Within ML-r2SCAN, Eu$_{2}$Cu(SO$_{4}$)$_{2}$(NbO$_{3}$)$_{2}$ in P$\bar{1}$, triclinic is found to have a bulk modulus B of 70 GPa.
VCr2Si in Ama2 was studied in ML-r2SCAN, where its shear modulus of elasticity equals 160 GPa.
Within ML-PBEsol, the (100) surface of Ni4GaGe3 in Cm is found to have a work function of 4.83 eV.
Within ML-r2SCAN+rVV10, TaSe glass (atomic ratio Ta:Se = 59:41) (remark: a learned potential made the glass) is found to have a material density of 11.36 g/cc.
Sc6RhAs2 in P-62m was studied in ML-r2SCAN, where its formation energy per atom equals -0.96 eV per atom.
a (0001)-oriented Ba$_{2}$SbI surface in R$\bar{3}$m, rhombohedral was studied in ML-r2SCAN, where its ionization energy equals 4.24 eV.
Within ML-r2SCAN with HSE06 band edges, AlGaN$_{2}$(10$\bar{1}$0) with an ErPt$_{3}$ overlayer (remark: this method failed a lab check; 4f levels left out) is found to have a barrier height Φ$_{Bn}$ of 2.13 eV.
Within ML-r2SCAN, BaCu on top of a-Al$_{2}$O$_{3}$ (remark: a learned potential made the glass) is found to have an unrelaxed work of separation of 2.09 J/m².
Within ML-r2SCAN, Sc$_{8}$In$_{4}$Ga$_{3}$N$_{15}$ in P1, triclinic is found to have a κ$_{L}$ (avg., isotopically pure, 300 K, r2SCAN-BTE) of 15.2 W/m-K.
Within ML-HSE06, Tl$_{2}$Zn$_{3}$Se$_{4}$ in Pm, monoclinic is found to have a predicted band gap of 1.61 eV.
Within ML-r2SCAN+rVV10, C2/m CuAl(001) on R-3m B13C2(0001) (remark: this method failed a lab check) is found to have an ideal work of separation (W$_{sep}$) of 3.47 J/m².
CuZnMoF$_{6}$ in P4$_{2}$nm, tetragonal was studied in ML-r2SCAN, where its CBM effective mass equals 0.61 m₀.
In(SeO$_{4}$)Cl in C2/c, monoclinic was studied in ML-r2SCAN+U (remark: without LO-TO splitting), where its highest optical phonon frequency at Γ equals 935 cm-1.
the β-Ga$_{1.75}$In$_{0.25}$O$_{3}$–β-Ga$_{0.5}$Al$_{1.5}$O$_{3}$ heterointerface, ($\bar{2}$01) orientation, at the in-plane lattice constant of β-Al$_{0.5}$Ga$_{1.5}$O$_{3}$ was studied in an ML model of a dielectric-dependent hybrid+SOC (remark: this method failed a lab check), where its valence band lineup (β-In$_{0.25}$Ga$_{1.75}$O$_{3}$ measured from β-Al$_{1.5}$Ga$_{0.5}$O$_{3}$) equals 0.56 eV.
Na$_{2}$Sr$_{7}$ZnIn$_{2}$O$_{12}$ in Fd$\bar{3}$m, cubic was studied in ML-r2SCAN, where its κ$_{L}$ (avg., isotopically pure, 300 K, r2SCAN-BTE) equals 2.34 W/m-K.
the Nb$_{2}$PdSe$_{6}$ homobilayer was studied in ML-r2SCAN+rVV10 (remark: this method failed a lab check), where its work of adhesion (W$_{ad}$) equals 0.355 J/m².
Within ML-r2SCAN, ordered LaI$_{1.5}$Cl$_{1.5}$ in P$\bar{6}$, hexagonal is found to have a κ$_{L}$ (avg., isotopically pure, 300 K, r2SCAN-BTE) of 0.91 W/m-K.
Within ML-r2SCAN, RhIr$_{2}$In$_{3}$ in Cmmm, orthorhombic is found to have a bulk modulus B of 191 GPa.
Within ML-HSE06, Cs2NaScCl6 in Fm-3m is found to have a predicted band gap of 5.56 eV.
a (110)-oriented SrYAgS$_{3}$ surface in P2$_{1}$/m, monoclinic (from the bulk band edges) was studied in ML-HSE06, where its ionization energy equals 5.12 eV.
crystalline Cu$_{3}$Ta on top of a-SiO$_{2}$ was studied in ML-r2SCAN (remark: a learned potential made the glass; this method failed a lab check), where its EWF equals 4.10 eV.
Within ML-r2SCAN, a (010)-oriented Cs$_{10}$SbPS$_{8}$Cl$_{4}$ surface in Imm2, orthorhombic is found to have a surface energy σ of 0.16 J/m².
the In$_{0.1875}$Ga$_{0.8125}$As$_{0.3125}$Sb$_{0.6875}$–ZnTe$_{0.875}$Se$_{0.125}$ heterointerface, (001) orientation, at the in-plane lattice constant of InP was studied in ML-HSE06+SOC (remark: this method failed a lab check), where its conduction band lineup (ZnSe$_{0.125}$Te$_{0.875}$ measured from In$_{0.1875}$Ga$_{0.8125}$As$_{0.3125}$Sb$_{0.6875}$) equals 0.72 eV.
orthorhombic Zr$_{3}$N$_{4}$(100) grown on cubic PbS(100) was studied in ML-r2SCAN+rVV10 with HSE06 band edges, where its valence band lineup (Zr$_{3}$N$_{4}$ measured from PbS) equals -1.10 eV.